Within ML-r²SCAN+rVV10, LiPaBr6 (P21/c) is found to have an energy separation between the two lowest conduction bands of 0.02 eV.